# Machine-learning estimates for possibly hypothetical materials (not calculations)

ML-DFT (r2SCAN) predicts that V3Tc on amorphous ZrO2 with 7 O/nm² between them (remark: a learned potential made the glass; this method failed a lab check) has an effective work function (EWF) of 4.20 eV.
ML-r2SCAN+rVV10 with HSE06 band edges gives the ML PdSe$_{2}$/Os(0001) interface (remark: this method failed a lab check) a Schottky barrier Φ$_{n}$ of 1.10 eV.
ML-DFT (r2SCAN) predicts that amorphous ZrO$_{2}$ with a Mn$_{3}$Lu metal gate (remark: a learned potential made the glass) has an unrelaxed work of separation of 3.74 J m⁻².
ML-DFT (r2SCAN) predicts that a neutral missing oxygen atom (v$_{O}$) in AgAlO$_{4}$Sr$_{2}$ in I$\bar{4}$2m, No. 121 (O-rich) has a defect formation enthalpy ΔH$_{f}$ of 4.52 eV.
ML-DFT (r2SCAN) predicts that BIn$_{3}$O$_{6}$ in Ia$\bar{3}$, No. 206 has a formation energy per atom of -1.94 eV per atom.
ML-r2SCAN+rVV10 gives glassy Sr/Nb-doped TiO$_{2}$ (11 cation % Sr and 9 cation % Nb) (remark: a learned potential made the glass) a Young's modulus of elasticity of 108 GPa.
ML-DFT (r2SCAN) gives ordered Mg$_{0.5}$Zn$_{0.5}$Se in P4/nmm, No. 129 a shear modulus of 26.6 GPa.
an ML model of a dielectric-dependent hybrid+SOC gives the KNb$_{0.75}$Ta$_{0.25}$O$_{3}$/SrSnO$_{3}$ interface on a (001) AgTaO$_{3}$ substrate (remark: this method failed a lab check) a valence band offset of KTa$_{0.25}$Nb$_{0.75}$O$_{3}$ with respect to SrSnO$_{3}$ of 0.60 eV.
ML-r2SCAN+rVV10 predicts that glassy indium-silicon-selenium (8 at.% In, 4 at.% Si and 88 at.% Se) (remark: a learned potential made the glass) has an E$_{form}$ of -0.08 eV per atom.
ML-DFT (r2SCAN) gives technetium in copper at 550 K a free energy of solute segregation to grain boundaries of -0.30 eV.
ML-DFT (r2SCAN) predicts that a neutral missing oxygen atom (v$_{O}$) in CdO$_{7}$Si$_{2}$Sr$_{2}$ in P$\bar{6}$, No. 174 (O-rich) has a defect formation enthalpy ΔH$_{f}$ of 5.12 eV.
ML-DFT (r2SCAN) predicts that CaHf$_{4}$N$_{5}$ in I4/m, No. 87 has a r2SCAN plasma frequency of 6.19 eV.
ML-DFT (r2SCAN) gives a dilute Ru dopant in fcc platinum an E$_{sol}$ relative to the pure solute element of -0.08 eV.
ML-hybrid DFT (HSE06) gives the ordered MgGeAs$_{1.5}$P$_{0.5}$ (100) surface in C2, No. 5 (from the bulk band edges) an ionization potential (IP) of 5.55 eV.
ML-DFT (r2SCAN) gives amorphous SiO2/HfO2 with an oxide layer of 75% Ho and 25% Na (remark: a learned potential made the glass; this method failed a lab check; the HfO2 is largely crystalline) a threshold voltage shift of -0.773 V.
ML-r2SCAN+rVV10 with HSE06 band edges predicts that a missing sulfur atom (v$_{S}$) in FeRb$_{3}$S$_{3}$ in P2$_{1}$/c, No. 14 (remark: further charges may be stable) has an ε(+/0) − E$_{v}$ of 1.47 eV.
ML-r2SCAN on a learned potential's paths predicts that P migration by the vacancy mechanism in GaP in P63mc (charge: -3, path: the easiest) has a diffusion energy barrier of 1.90 eV.
ML-DFT (r2SCAN) predicts that amorphous HfO$_{2}$ with an AlPd metal gate, with 4.5 interfacial O atoms per nm² (remark: a learned potential made the glass) has an unrelaxed work of separation of 3.67 J m⁻².
ML-r2SCAN+rVV10 gives F$_{4}$K$_{2}$MoO$_{2}$ in Cm, No. 8 a shear modulus of 15.2 GPa.
ML-DFT (r2SCAN) gives glassy La$_{14.7}$Hf$_{11.4}$Ti$_{9.7}$O$_{64.2}$ (remark: a learned potential made the glass) a static dielectric constant of 22.8.
ML-r2SCAN+rVV10 predicts that KO$_{12}$Sr$_{3}$Te$_{4}$ in Pmm2, No. 25 has a formation energy per atom of -1.94 eV per atom.
ML-DFT (r2SCAN) gives La2GeSi in Cmc21 an incompressibility of 66 GPa.
ML-DFT (r2SCAN) predicts that CdLa$_{2}$N in Cmcm, No. 63 has an estimated band gap of 0.00 eV.
ML-r2SCAN+rVV10 with HSE06 band edges gives a missing lead atom (v$_{Pb}$) in PbSSe in P6$_{3}$mc, No. 186 (remark: further charges may be stable) an acceptor ionization energy (0/-) of 0.43 eV.
ML-DFT (r2SCAN) predicts that Li$_{2}$ScSe$_{8}$Zr$_{4}$ in C2/m, No. 12 has a formation energy per atom of -1.61 eV per atom.
ML-r2SCAN+rVV10 predicts that the (210) surface plane of cesium hexachloroprotactinate(IV) (Cs$_{2}$PaCl$_{6}$) in Fm$\bar{3}$m, No. 225 (from the bulk band edges) has an ionization potential (IP) of 4.34 eV.
ML-DFT (r2SCAN) predicts that the Fe$_{2}$Mo$_{3}$Nb$_{3}$Zr$_{4}$ (100) surface in C2/m, No. 12 has a surface energy γ of 2.39 J m⁻².
ML-DFT (r2SCAN) predicts that AuBaN in P2$_{1}$/c, No. 14 has a formation energy per atom of -0.62 eV per atom.
ML-DFT (r2SCAN) predicts that a Rh$_{2}$Si contact on diamond(111) has an interface energy of 3.69 J m⁻².
ML-r2SCAN with HSE06 band edges predicts that interstitial O in Cs2Hf3Pb2Se2O14 in P-42m (remark: further charges may be stable) has an acceptor ionization energy (0/-) of 1.58 eV.
ML-r2SCAN+rVV10 predicts that wurtzite-stannite Cu$_{2}$MgSiSe$_{4}$(010) with a rock-salt NdN(100) overlayer (remark: this method failed a lab check) has a work of separation of 0.75 J m⁻².
ML-r2SCAN+rVV10 predicts that Ir(001) on B-ended HfB2(0001) (aluminium diboride structure) (remark: this method failed a lab check) has a work of separation of 5.67 J m⁻².